Properties predicted by machine learning for known or invented materials.

[ML-r2SCAN+rVV10 with HSE06 band edges] monoclinic CsCr5S8 (No. 12), Ba-for-Cs substitution (BaCs), in the growth environment that most promotes this defect (remark: further charges may be stable): formation energy ΔE_f with the Fermi level at the center of the bandgap = 0.26 eV